Estimated by a model fitted to DFT

[estimated HSE06] CaF2 (Fm-3m), first-neighbour pair formed by one Al atom in place of a host Ca atom and Mg at a site normally held by Ca: pair binding energy at total charge -1 = 0.33 eV
[estimated HSE06] InGaZnO4 (P2/m), complex of Ba at an In site and an O atom at an interstitial site, an ordered alloy: E_B (neutral) = 0.89 eV
[ML-estimated HSE06] hexagonal La2O3, 1NN complex of a single Sr atom replacing La with Ga at a site normally held by O: binding energy for Ga_O(-1) + Sr_La(-1) → Ga_O–Sr_La(-2) = 0.08 eV
[ML-estimated HSE06] CuAu-type InGaAs2, N_i interstitial beside Ti substituting for In, an ordered alloy: charge-neutral pair binding energy = 1.1 eV
[ML-predicted HSE06] antiferrodistortive SrTiO3, In on the Sr sublattice and Ca at a site normally held by Ti side by side: binding energy (positive if they attract) (Fermi level at the conduction band's bottom) = 0.19 eV
[surrogate HSE06] BN (F-43m), Ba on B's site next to C on N's site: binding energy (positive if they attract) (Ba_B(+1) + C_N(+1) → Ba_B–C_N(+2)) = 2.15 eV
[surrogate HSE06] ferroelectric orthorhombic HfO2, Mg occupying one Hf site adjacent to As occupying one Hf site: binding energy of the neutral pair = 3.08 eV
[ML-HSE06] zinc-blende GaAs (F-43m), As on the Ga sublattice directly beside Sn on the Ga sublattice: neutral complex dissociation energy = 0.11 eV
[ML-predicted HSE06] c-Si, Ag_Si-S_Si pair: binding energy for Ag_Si(0) + S_Si(+2) → Ag_Si–S_Si(+2) = 1.42 eV
[ML-HSE06] α-quartz SiO2 (P3221), Cu_i interstitial beside a vacant Si site: equilibrium binding energy at the conduction band's bottom = 1.54 eV
[ML-predicted HSE06] Hf0.5Zr0.5O2 in hafnia's polar orthorhombic form, with Hf and Zr in alternate (001) planes, substitutional Ge on the Hf site in the first coordination shell of substitutional F on the O site: association energy for F_O(+1) + Ge_Hf(0) → F_O–Ge_Hf(+1) = 0.3 eV
[ML-HSE06] wurtzite GaN, C on Ga's site next to Ca on Ga's site: association energy for C_Ga(+1) + Ca_Ga(0) → C_Ga–Ca_Ga(+1) = 1.52 eV
[ML-predicted HSE06] β-Ga2O3, complex of Se at an O site and Ti in place of one Ga atom: Fermi-level-dependent binding energy at the host's own trapped hole's level = -1.13 eV
[surrogate HSE06] Ge-I, B at a site normally held by Ge adjacent to an extra N atom between lattice sites: binding energy with the Fermi level at the valence band's top = 1.07 eV
[estimated HSE06] wurtzite ZnO, extra Cr atom between lattice sites with a single C atom replacing Zn as its nearest neighbour: binding energy associated with C_Zn(+2) + Cr_i(+2) → C_Zn–Cr_i(+4) = -0.38 eV
[ML-predicted HSE06] wurtzite AlN (P63mc), one B atom in place of a host Al atom and O at a site normally held by N side by side: binding energy (positive if they attract) (Fermi level at the valence band's top) = 0.19 eV
[surrogate HSE06] zinc-blende ZnSe, extra, interstitial Cl atom beside P in place of one Se atom: pair binding energy at total charge +1 = 0.97 eV
[ML-HSE06] MgO (Fm-3m), Be atom occupying a Mg site next to Hf at a Mg site: energy gain upon Be_Mg(0) + Hf_Mg(0) → Be_Mg–Hf_Mg(0) = 0.81 eV
[ML-estimated HSE06] beta-Si3N4, complex of substitutional O on the N site and Ag on the Si sublattice at nearest-neighbour separation: binding energy (positive if they attract) (Ag_Si(0) + O_N(+1) → Ag_Si–O_N(+1)) = 1.25 eV
[ML-predicted HSE06] cuprite Cu2O, single Ni interstitial next to substitutional S on the O site: binding energy (positive if they attract) (Fermi level at the conduction band's bottom) = 0.13 eV
[estimated HSE06] diamond (C), Cl atom at an interstitial site beside Mg on the C site: energy gain upon Mg_C(-1) + Cl_i(0) → Mg_C–Cl_i(-1) = 4.36 eV
[ML-predicted HSE06] zircon-type ZrSiO4, complex of Hf on the Zr site and an extra, interstitial Cr atom: binding energy associated with Hf_Zr(0) + Cr_i(+1) → Hf_Zr–Cr_i(+1) = 0.17 eV
[ML-estimated HSE06] 2H-MoS2 (P63/mmc), Mg_Mo-Ta_Mo pair: stabilization energy of the pair in Mg_Mo(0) + Ta_Mo(-1) + h⁺ → Mg_Mo–Ta_Mo(0) = 0.4 eV
[ML-predicted HSE06] zinc-blende CdTe, nearest-neighbor pair of Y substituting for Cd and a N_Te substitution: pair binding energy for a Fermi level at the conduction band's bottom = 0.67 eV